A fitted model's guesses for possibly hypothetical materials:

At the ML-r2SCAN meta-GGA level, La₃₆Mo₅SeO₇₂ [P1̄] shows a hole mass (along c) of 11.3 m_e. According to ML-r2SCAN meta-GGA, KHgBr3 [R-3] has a r2SCAN gap without the coupling of 2.37 eV. According to ML-r2SCAN+rVV10, FrLiSeCl₆ [P312] has a hole density of states mass of 16.5 m_e. At the ML-r2SCAN+rVV10 level, RbCdP [P4/nmm] shows an electron mass (in the ab plane) of 0.157 m_e. At the ML-r2SCAN+rVV10 level, Cu₂PtSe₆ [C2/m] shows an interband ε2 (5 eV) of 5.19. According to ML-r2SCAN shifted to the HSE06 gap, ZnInAsS [R3m] has a refractive index at long wavelengths of 2.82. At the ML-r2SCAN meta-GGA level, WO2(TeO3) [Cc] shows a hydrostatic bulk modulus of 43 GPa. According to ML-r2SCAN meta-GGA, La₃HfNbZnSi₂Ni [C2/m] has a volume of 22.6 Å³/atom.